ML estimates for known or invented materials (not simulated directly):

Calculations on the interface between palladium(111) and TaN-terminated ditantalum nitride (−12−11) with ML-r2SCAN+rVV10 (remark: this method failed a lab check) yield a work of separation (WoS) of 4.6 J/m^2. With ML-r2SCAN+rVV10, we obtain for the interface between ruthenium(0001) and Ti-terminated titanium aluminum carbide 312 (0001) (remark: this method failed a lab check) a work of separation (WoS) of 5.6 J/m^2. Calculations on the interface between tantalum(110) and potassium chloride (110) with ML-r2SCAN+rVV10 (remark: this method failed a lab check) yield a work of separation (WoS) of 0.5 J/m^2. Calculations on the interface between iridium(111) and cobalt disilicide (111) with ML-r2SCAN+rVV10 (remark: this method failed a lab check) yield a work of separation (WoS) of 4.3 J/m^2. Calculations on Al(001) on LiNbO3(11−20) (lithium niobate structure) with ML-r2SCAN+rVV10 (remark: this method failed a lab check) yield a work of separation (WoS) of 1.2 J/m^2. Calculations on the interface between lead(001) and La-terminated lanthanum oxyorthosilicate (010) with ML-r2SCAN+rVV10 (remark: this method failed a lab check) yield a work of separation (WoS) of 0.5 J/m^2. Calculations on the interface between aluminum(001) and nickel monosilicide (111) with ML-r2SCAN+rVV10 (remark: this method failed a lab check) yield a work of separation (WoS) of 2.6 J/m^2. Calculations on the interface between cadmium(0001) and Ti-terminated Ti2GaC(0001) with ML-r2SCAN+rVV10 (remark: this method failed a lab check) yield a work of separation (WoS) of 3.0 J/m^2. With ML-r2SCAN+rVV10, we obtain for the interface between titanium(0001) and tungsten monoboride (110) (remark: this method failed a lab check) a work of separation (WoS) of 5.0 J/m^2. Calculations on the interface between CuPd(110) and yttrium fluoride (010) with ML-r2SCAN+rVV10 (remark: this method failed a lab check) yield a work of separation (WoS) of 0.5 J/m^2. With ML-r2SCAN+rVV10, we obtain for Cr(110) on SnO2(100) (rutile structure) (remark: this method failed a lab check) a work of separation (WoS) of 3.6 J/m^2. With ML-r2SCAN+rVV10, we obtain for the interface between iridium(001) and MoSi-terminated pentamolybdenum trisilicide (110) (remark: this method failed a lab check) a work of separation (WoS) of 5.7 J/m^2.